Output of a DFT surrogate for materials that may not exist.

LaCaMn2Si2C (Cm)
functional: ML-r²SCAN
shear sound velocity: 3.49 km/s

AuMg3 (Pm-3m, No. 221)
functional: ML-r²SCAN
shear sound velocity: 2.20 km/s

In15PdIr24 (R-3)
functional: ML-r²SCAN
shear sound velocity: 2.14 km/s

La4Hf6CrCoSn4 (P-62m)
functional: ML-r²SCAN
shear sound velocity: 2.07 km/s

BaPo (P-62m, No. 189)
functional: ML-r²SCAN+rVV10
shear sound velocity: 1.52 km/s

La2MgPt7Rh3 (I-4m2, No. 119)
functional: ML-r²SCAN
shear sound velocity: 2.14 km/s

YbPtIn2 (Cmcm, No. 63)
functional: ML-r²SCAN
shear sound velocity: 1.71 km/s

ZnP2Se6 (C2/c)
functional: ML-r²SCAN
shear sound velocity: 1.89 km/s